Estimated by a model fitted to DFT

HfO2 [Pca21], Si on Hf's site next to interstitial Be by ML-estimated HSE06 (remark: shallow levels aren't counted) => ε(0/-2) measured down from the conduction band edge 0.91 eV
Si-I, first-neighbour pair formed by Sb substituting for Si and the Mn_i defect by ML-estimated HSE06 (remark: shallow levels aren't counted) => +1/0 level below the conduction band minimum 0.13 eV